Estimated by a model fitted to DFT

| Crystal | Symmetry | System | Theory | Result |
|---|---|---|---|---|
| cubic BAs | F-43m | P on B's site next to a vacancy of As | ML-HSE06 | binding energy (positive if they attract) (Fermi level at the valence band's top) 0.91 eV |
| 2H-MoS2 | P63/mmc | 1NN complex of Na occupying one Mo site with a single S vacancy | estimated HSE06 | binding energy (positive if they attract) (between neutral defects) 1.68 eV |
| wurtzite AlN | - | nearest-neighbor pair of a nitrogen interstitial and calcium replacing an aluminum atom | ML-HSE06 | fixed-charge binding energy (q = -4) -0.8 eV |
| monoclinic ZrO2 | - | Sr_Zr substitutional defect paired with the Fe interstitial at nearest-neighbour distance | ML-HSE06 | charge-conserving binding energy for Sr_Zr(-2) + Fe_i(0) → Sr_Zr–Fe_i(-2) 0.33 eV |
| zinc-blende GaAs | - | interstitial Cr atom paired with a single Ga vacancy at nearest-neighbour distance | estimated HSE06 | binding energy with the Fermi level at the conduction band's bottom 1.44 eV |
| cubic Sc2O3 | Ia-3 | Cd_Sc-Na_Sc complex | surrogate HSE06 | binding energy associated with Cd_Sc(-1) + Na_Sc(-1) → Cd_Sc–Na_Sc(-2) 0.21 eV |
| zinc-blende ZnSe | - | Re substituting for Zn beside substitutional In on the Zn sublattice | surrogate HSE06 | Fermi-level-dependent binding energy at the conduction band's bottom 0.45 eV |
| cubic CdTe | - | C_i defect with a single Na interstitial as its nearest neighbour | estimated HSE06 | binding energy of the neutral pair 0.34 eV |
| InGaZnO4 | P2/m | Ta on Ga's site next to W on Ga's site, an ordered alloy | estimated HSE06 | complex binding energy, Ta_Ga(+2) + W_Ga(+1) → Ta_Ga–W_Ga(+3) -0.41 eV |
| wurtzite GaN | - | S on N's site next to Te on N's site | estimated HSE06 | fixed-charge binding energy (q = +2) -0.39 eV |
| monoclinic Ga2O3 | - | nearest-neighbor pair of a Cl atom at an interstitial site and a Ca atom occupying a Ga site | ML-estimated HSE06 | binding energy of the complex formed via Ca_Ga(+1) + Cl_i(+1) → Ca_Ga–Cl_i(+2) 0.57 eV |
| α-Al2O3 | - | Zr at a site normally held by Al and one Fe atom in place of a host Al atom on neighbouring sites | ML-predicted HSE06 | association energy for Fe_Al(-1) + Zr_Al(+1) → Fe_Al–Zr_Al(0) 1.02 eV |
| bixbyite Y2O3 | - | first-neighbour pair formed by a single Ta atom replacing Y and an interstitial Ni atom | estimated HSE06 | binding energy for Ta_Y(+2) + Ni_i(0) → Ta_Y–Ni_i(+2) 0.49 eV |
| monoclinic HfO2 | - | complex of the Br-on-O substitution and substitutional Ti on the Hf site at nearest-neighbour separation | ML-estimated HSE06 | binding energy (positive if they attract) (between neutral defects) 2.51 eV |
| alpha-quartz silicon(IV) oxide | - | vanadium at an interstitial site adjacent to Na at an interstitial site | ML-hybrid DFT (HSE06) | Eb (> 0 is attractive) for Fermi energy at mid-gap -0.92 eV |
| 4H-SiC | P63mc | interstitial Li next to interstitial vanadium (V, which isn't a vacancy) | ML-hybrid DFT (HSE06) | binding energy for Fermi level in the middle of the gap (positive = bound) 0.3 eV |